Task: estimate the ML model of a dielectric-dependent hybrid + SOC result for K₀.₅Na₀.₅Ta₀.₅Sb₀.₅O₃/K₀.₅Na₀.₅TaO₃, (001) orientation, at the in-plane lattice constant of SrTiO₃ (remark: this method failed a lab check).
Answer: conduction-band edge of the second layer above that of the first layer -1.11 eV

Task: estimate the ML model of a dielectric-dependent hybrid + SOC result for β-Al₀.₇₅In₀.₅Ga₀.₇₅O₃/β-Al₀.₅Ga₁.₅O₃, (−201) orientation, at the in-plane lattice constant of β-Al₁.₅Ga₀.₅O₃ (remark: this method failed a lab check).
Answer: conduction-band edge of the second layer above that of the first layer 0.34 eV

Task: estimate the ML model of a dielectric-dependent hybrid + SOC result for Ca₀.₅Pb₀.₅HfO₃/LaScO₃, (001) orientation, at the in-plane lattice constant of Ba₀.₅Pb₀.₅TiO₃ (remark: this method failed a lab check).
Answer: conduction-band edge of the second layer above that of the first layer 0.79 eV

Task: estimate the ML model of a dielectric-dependent hybrid + SOC result for β-Al₁.₂₅In₀.₅Ga₀.₂₅O₃/β-Al₀.₂₅In₀.₅Ga₁.₂₅O₃, (010) orientation, at the in-plane lattice constant of β-Al₀.₅Ga₁.₅O₃ (remark: this method failed a lab check).
Answer: conduction-band edge of the second layer above that of the first layer -0.71 eV